Surrogate-model predictions

Q: What does surrogate r2SCAN+rVV10 give for the hexagonal SrPd5(10-10)/MoSi2-type TaNi2(001) interface?
A: The work of separation is 4.23 J/m².

Q: What does surrogate r2SCAN+rVV10 give for the cubic TaN(100)/orthorhombic GeSe(001) interface (remark: this method failed a lab check: work of separation)?
A: The work of separation is 0.89 J/m².

Q: What does surrogate r2SCAN+rVV10 give for the hexagonal ScTe(10-10)/hexagonal Zr5Si3(0001) interface?
A: The work of separation is 1.44 J/m².

Q: What does surrogate r2SCAN+rVV10 give for the tetragonal Sn(100)/orthorhombic PtGe(011) interface?
A: The work of separation is 1.29 J/m².

Q: What does surrogate r2SCAN+rVV10 give for the monoclinic MgWO4(010)/tetragonal ZnF2(100) interface?
A: The work of separation is 0.73 J/m².

Task: estimate the surrogate r2SCAN+rVV10 result for the trigonal Ag2BaS2(0001)/trigonal AgScSe2(10-10) interface.
Answer: work of separation 0.56 J/m²

Task: estimate the surrogate r2SCAN+rVV10 result for Cmc21 WP2(010) on I4/mmm MoSi2(101).
Answer: work of separation 2.15 J/m²

Q: What does surrogate r2SCAN+rVV10 give for the monoclinic InNbO4(010)/rhombohedral Cs2O(0001) interface?
A: The work of separation is 0.44 J/m².

Task: estimate the surrogate r2SCAN+rVV10 result for the cubic LiZn(100)/orthorhombic LaRh(001) interface.
Answer: work of separation 1.74 J/m²

Task: estimate the surrogate r2SCAN+rVV10 result for the NiAl(110)/Pb-ended PbTiO3(100) (tetragonal perovskite structure) interface (remark: this method failed a lab check: a work of adhesion's change between two substrates).
Answer: work of separation 1.1 J/m²

Q: What does surrogate r2SCAN+rVV10 give for the tetragonal NbAs(101)/α-W(100) interface?
A: The work of separation is 4.31 J/m².

Task: estimate the surrogate r2SCAN+rVV10 result for the orthorhombic perovskite SrRuO3(100)/tetragonal Si3Ge(112) [diamond structure (110)] interface (remark: this method failed a lab check: work of separation).
Answer: work of separation 2.83 J/m²

Task: estimate the surrogate r2SCAN+rVV10 result for the β′-TaRu(101)/orthorhombic YGe(001) interface.
Answer: work of separation 2.62 J/m²

Task: estimate the surrogate r2SCAN+rVV10 result for the tetragonal Hf3Te2(001)/orthorhombic SrHfO3(010) interface (remark: this method failed a lab check: work of separation).
Answer: work of separation 0.45 J/m²

Q: What does surrogate r2SCAN+rVV10 give for the cubic Ca(110)/α-SrBr2(001) interface (remark: this method failed a lab check: work of separation)?
A: The work of separation is 0.48 J/m².

Q: What does surrogate r2SCAN+rVV10 give for the tetragonal CoPt(001)/D03 Fe3Al(100) interface?
A: The work of separation is 4.99 J/m².

Q: What does surrogate r2SCAN+rVV10 give for the cubic Laves phase ZrW2(110)/cubic GaSb(110) interface (remark: this method failed a lab check: work of separation)?
A: The work of separation is 2.93 J/m².

Task: estimate the surrogate r2SCAN+rVV10 result for the orthorhombic Pt3Ge2(101)/orthorhombic La3TaO7(110) interface (remark: this method failed a lab check: work of separation).
Answer: work of separation 1.25 J/m²

Task: estimate the surrogate r2SCAN+rVV10 result for Fm-3m ThN(100) on Pm-3m SrHg(100).
Answer: work of separation 1.52 J/m²

Q: What does surrogate r2SCAN+rVV10 give for R-3m Sr3V2O8(0001) on P-3m1 SrMg2Bi2(0001)?
A: The work of separation is 0.9 J/m².

Q: What does surrogate r2SCAN+rVV10 give for Zn(0001) on ReO3(110) (rhenium trioxide structure) (remark: this method has passed no lab check, and failed one on pairs that react)?
A: The work of separation is 0.59 J/m².

Q: What does surrogate r2SCAN+rVV10 give for the tetragonal TiGa3(001)/cubic BeSe(100) interface (remark: this method failed a lab check: work of separation)?
A: The work of separation is 1.89 J/m².

Q: What does surrogate r2SCAN+rVV10 give for the 413 MAX phase AlTi4N3(0001)/rhombohedral Ba2NF(0001) interface (remark: this method failed a lab check: work of separation)?
A: The work of separation is 1.46 J/m².

Q: What does surrogate r2SCAN+rVV10 give for the rhombohedral Ca2Pt3O8(0001)/rhombohedral ScCl3(0001) interface?
A: The work of separation is 0.35 J/m².

Q: What does surrogate r2SCAN+rVV10 give for Pnma Cr3C(001) on P6/mmm NbB2(11-20)?
A: The work of separation is 5.86 J/m².

Q: What does surrogate r2SCAN+rVV10 give for the fcc Pd(100)/stannite Cu2CdGeTe4(103) interface (remark: this method failed a lab check: work of separation)?
A: The work of separation is 2.61 J/m².

Task: estimate the surrogate r2SCAN+rVV10 result for the orthorhombic Cu3Sn(001)/monazite-type LaVO4(010) interface (remark: this method failed a lab check: work of separation).
Answer: work of separation 0.49 J/m²

Q: What does surrogate r2SCAN+rVV10 give for the hexagonal NbN(10-12)/cubic MgRh2O4(100) interface (remark: this method failed a lab check: work of separation)?
A: The work of separation is 5.4 J/m².

Task: estimate the surrogate r2SCAN+rVV10 result for the C15 NdMg2(100)/cubic SrHg(100) interface.
Answer: work of separation 1.7 J/m²

Task: estimate the surrogate r2SCAN+rVV10 result for the Au(001)/Si-ended Mo3Si(110) (A15 structure) interface (remark: this method has passed no lab check, and failed one on pairs that react).
Answer: work of separation 2.62 J/m²

Task: estimate the surrogate r2SCAN+rVV10 result for Fm-3m Pb(100) on P213 PtAl(100).
Answer: work of separation 1.71 J/m²

Task: estimate the surrogate r2SCAN+rVV10 result for the face-centered cubic Ni(111)/L12 VIr3(111) interface.
Answer: work of separation 4.8 J/m²